# Machine-learning estimates for materials that may not exist (not simulated directly)

Bi4PdMn (P4/mmm, #123) by ML-r2SCAN+rVV10 -> L* 83.4
Pd3Ag8Cu3Y2 (P-3m1, #164) by ML-DFT-r2SCAN -> L* 81.4
Hf3NS2 (P-3m1, #164) by ML-DFT-r2SCAN -> L* 87.6
Cr2Ni6AsAu3 (Cmcm, #63) by ML-DFT-r2SCAN -> L* 81.4
Zn6PtPdBa2 (Fm-3m, #225) by ML-DFT-r2SCAN -> L* 71.8
MnTa6Te4 (Cmcm, #63) by ML-DFT-r2SCAN -> L* 75.0
AgPt4Ca2Sb3 (R-3m, #166) by ML-DFT-r2SCAN -> L* 75.0
Zr2Al3Pt2 (Cmmm) by ML-DFT-r2SCAN -> L* 78.5
InPd2Sb3 (Cm, #8) by ML-DFT-r2SCAN -> L* 83.5
Co3GaNi4Ca2 (P-4m2, #115) by ML-DFT-r2SCAN -> L* 81.9
Ru2PdGa15 (Pm-3m, #221) by ML-DFT-r2SCAN -> L* 82.0
Sr3PaSb2Pd16 (I222, #23) by ML-DFT-r2SCAN -> L* 78.0
NiFe4Si (I422, #97) by ML-DFT-r2SCAN -> L* 79.7
CePbCa2Te4 (P2/m, #10) by ML-r2SCAN+rVV10 -> L* 60.5
CaZrC4 (I-4m2, #119) by ML-DFT-r2SCAN -> L* 76.1
Mn4Ta5Zn (P4/mmm, #123) by ML-DFT-r2SCAN -> L* 80.6
Nb6Ca (Cmcm, #63) by ML-DFT-r2SCAN -> L* 80.6
Ca2YNi9 (R-3m) by ML-DFT-r2SCAN -> L* 82.0
Zr2CN (P4/mmm, #123) by ML-DFT-r2SCAN -> L* 57.3
Co6CrAl2 (Amm2, #38) by ML-DFT-r2SCAN -> L* 81.2
Ni2Sr2GeP (Aem2, #39) by ML-DFT-r2SCAN -> L* 73.0
In2Zn4Ca15Si6C3 (R-3m, #166) by ML-DFT-r2SCAN -> L* 73.2
CdSc5Se6 (C2/m, #12) by ML-DFT-r2SCAN -> L* 54.4
GaPt6V (P4/mmm, #123) by ML-DFT-r2SCAN -> L* 83.7